At the ML-r2SCAN+U level, the (001) surface of Zn3V4(AsO4)6 in P-1 shows an average surface stress (f_xx + f_yy)/2 (positive in tension) of 0.3 N/m.
At the ML-r²SCAN level, a TbZn2Ga2(001) slab in I4/mmm shows an average surface stress (f_xx + f_yy)/2 (positive in tension) of 0.6 N/m.